ML-r2SCAN+rVV10 with HSE06 band edges predicts that the VSe<sub>2</sub>–ZrS<sub>2</sub> monolayer interface (remark: this method failed a lab check) has an electron Schottky barrier of 0.34 eV. ML-r2SCAN+rVV10 with HSE06 band edges gives the NbN (100)–GaTe monolayer interface (remark: this method failed a lab check) an electron Schottky barrier of 0.28 eV. ML-r2SCAN+rVV10 with HSE06 band edges predicts that the CoSi<sub>2</sub> (110)–WSe<sub>2</sub> monolayer interface (remark: this method failed a lab check) has an electron Schottky barrier of 0.86 eV. ML-r2SCAN+rVV10 with HSE06 band edges predicts that monolayer MoSSe (Se side down) on Sb(01-12) (remark: this method failed a lab check) has an electron Schottky barrier of 0.71 eV. ML-r2SCAN+rVV10 with HSE06 band edges gives the NbS<sub>2</sub>–MoSSe monolayer (Se side down) interface (remark: this method failed a lab check) an electron Schottky barrier of 1.84 eV. ML-r2SCAN+rVV10 with HSE06 band edges predicts that the NiAl (110)–Sb<sub>2</sub>Te<sub>3</sub> monolayer interface (remark: this method failed a lab check) has an electron Schottky barrier of -0.26 eV. ML-r2SCAN+rVV10 with HSE06 band edges predicts that monolayer MoTe2 on Au(111) (remark: this method failed a lab check) has an electron Schottky barrier of 0.62 eV. ML-r2SCAN+rVV10 with HSE06 band edges gives the NbC (100)–antimonene monolayer interface (remark: this method failed a lab check) an electron Schottky barrier of 0.43 eV. ML-r2SCAN+rVV10 with HSE06 band edges gives the Hf (10-10)–MoSSe monolayer (S side down) interface (remark: this method failed a lab check) an electron Schottky barrier of 0.98 eV. ML-r2SCAN+rVV10 with HSE06 band edges predicts that the In (101)–SnS<sub>2</sub> monolayer interface (remark: this method failed a lab check) has an electron Schottky barrier of 0.16 eV. ML-r2SCAN+rVV10 with HSE06 band edges gives monolayer MoSi2N4 on TiC(100) (remark: this method failed a lab check) an electron Schottky barrier of 0.77 eV. ML-r2SCAN+rVV10 with HSE06 band edges gives the Cu<sub>3</sub>Au (111)–arsenene monolayer interface (remark: this method failed a lab check) an electron Schottky barrier of 0.66 eV.